ML-r²SCAN predicts that a (001)-oriented surface of AuMoFe2 (space group P4/mmm) has a surface formation energy of 1.70 J m⁻². ML-r²SCAN gives La3Ir on amorphous ZrO2 (remark: a learned potential made the glass; this method failed a lab check) an effective work function of the metal on the dielectric of 3.57 eV. ML-r²SCAN predicts that V2Ni2O7 (space group P2_1/c) has an average linear thermal expansivity at room temperature of 7.2 ppm/°C. ML-PBE0 predicts that BiPO4 (space group P-3) has an E_form of -1.93 eV atom⁻¹. ML-r²SCAN gives ordered Ti2Si0.5Sn0.5 (space group C2/m) a shear modulus of 75 GPa. ML-HSE predicts that the Cd vacancy in SnCd2P4 (space group Pnma) (remark: further charges may be stable) has a trap level E_t − E_v (0/-1) of 0.08 eV. ML-RPBE predicts that the (110) surface of Dy4MgSO10 (space group P-1) has a DFT (RPBE) adsorption energy for H* of 0.82 eV. ML-r²SCAN gives BaZnO2 (space group Cmcm) an ion-clamped dielectric constant of 4.06. ML-r²SCAN predicts that a (102)-oriented surface of Bi15Sn4Zr2Na15 (space group P4/mmm) has a r²SCAN adsorption energy of H of -0.20 eV. ML-HSE gives Rh2Cs3Cl9 (space group P6_3/mmc) an estimated energy gap of 3.17 eV. ML-r2SCAN+U gives VAg2F6 (space group P2_1/c) an estimated energy gap of 1.10 eV. ML-r²SCAN predicts that 33.1B2O3–24.4Y2O3–42.5SiO2 glass (mol%) (remark: a learned potential made the glass) has a zero-frequency dielectric constant of 8.2. ML-r2SCAN+rVV10 gives 75.8GeO2–24.2Bi2O3 glass (mol%) (remark: a learned potential made the glass) an elastic modulus (E) of 51.4 GPa. ML-r²SCAN gives PtZn on GaAs(110) an interfacial energy γ of 0.89 J m⁻². ML-r²SCAN gives Co3KSi (space group P6/mmm) a shear modulus of 27.2 GPa. ML-r2SCAN+rVV10 predicts that monolayer Sb2Te3 on Bi(0001) has an unrelaxed interfacial cleavage energy of 0.34 J m⁻². ML-r2SCAN+rVV10 predicts that single-layer WSi2N4 supported on platinum ditelluride has an unrelaxed interfacial cleavage energy of 0.28 J m⁻². ML-GGA-PBEsol gives Ir2Sn2Zn6Ca2Sr (space group P-3m1) a room-temperature resistivity of 35.3 micro-ohm cm. ML-r2SCAN+rVV10 predicts that Hf3Te2(001) on cubic hafnium oxide (110) (remark: this method failed a lab check) has a work of interfacial separation of 0.53 J m⁻². ML-r²SCAN predicts that Ni7CoScGe7 (space group P-1) has a room-temperature resistivity of 30.6 micro-ohm cm. ML-r²SCAN gives a (100)-oriented surface of Pd3Ni (space group P4/mmm) a work function Φ of 4.69 eV. ML-HSE predicts that Al2Hg2Ge2Te (space group P6_3mc) has an estimated energy gap of 0.37 eV. ML-HSE gives substitutional O on the F site in ZnSrPF (space group P4/nmm) (remark: further charges may be stable) a trap level E_t − E_v (0/-1) of 0.02 eV. ML-HSE predicts that substitutional vanadium on the As site in ZnAs2 (space group P4_32_12) (remark: further charges may be stable) has a trap level E_t − E_v (+1/0) of 0.22 eV. ML-r2SCAN+rVV10 gives 58.2CaO–24.8B2O3–17Al2O3 glass (mol%) (remark: a learned potential made the glass) an elastic modulus (E) of 71 GPa. ML-r2SCAN+rVV10 with HSE06 band edges gives a zinc(0001) contact to yttrium orthosilicate (11-1) (remark: this method failed a lab check) a Schottky barrier Φ_n of 2.39 eV. ML-r2SCAN+rVV10 predicts that amorphous B54Ti32La14 oxide (remark: a learned potential made the glass) has an elastic modulus (E) of 73 GPa. ML-r²SCAN predicts that a (11-22)-oriented surface of Al2Mo (space group P6_222) has a work function Φ of 4.40 eV. ML-r2SCAN and HSE06 gives MgCr2Se2S2 (space group F-43m) an ion-clamped dielectric constant of 7.03. ML-r2SCAN+rVV10 gives amorphous Sb36Ir19Se45 (remark: a learned potential made the glass) an elastic modulus (E) of 36.4 GPa. ML-r2SCAN+rVV10 predicts that bilayer Nb2GeS4 (remark: this method failed a lab check) has an interlayer separation energy of 0.350 J m⁻². ML-r2SCAN with HSE06 band edges predicts that lanthanum dihydride on a silicon(111) substrate (remark: this method failed a lab check) has a Schottky barrier Φ_n of 0.23 eV.